Rough figures, taken from calculations and perturbed at random.

In the case of the Pnma SrY2O4(100)/P63/mmc WSe2(0001) interface, the valence band offset E_v(SrY2O4) − E_v(WSe2) from approximate r²SCAN+rVV10 with HSE06 band edges is about 0.2 eV.
For P63/mmc MgMoN2(0001) on P63/mmc BN(0001), the valence band offset E_v(MgMoN2) − E_v(BN) at the approximate r²SCAN+rVV10 with HSE06 band edges level of theory is about 4.23 eV.
Entry for the Fm-3m SnTe(100)/Aea2 Si2CN4(100) interface: approximate r²SCAN+rVV10 with HSE06 band edges valence band offset E_v(SnTe) − E_v(Si2CN4) = 2.85 eV.
The value we adopt for the approximate r²SCAN+rVV10 with HSE06 band edges valence band offset E_v(BiOF) − E_v(CuBr) of the P4/nmm BiOF(001)/F-43m CuBr(100) interface is about -1.96 eV.
For the Fd-3m Si(110)/F-43m CdTe(110) interface, the valence band offset E_v(Si) − E_v(CdTe) at the approximate r²SCAN+rVV10 with HSE06 band edges level of theory is about 0.80 eV.
For the valence band offset E_v(Cu2CdSiS4) − E_v(Cu2MgSiS4) of the Pmn21 Cu2CdSiS4(010)/Pmn21 Cu2MgSiS4(010) interface, approximate r²SCAN+rVV10 with HSE06 band edges yields 0.4 eV.
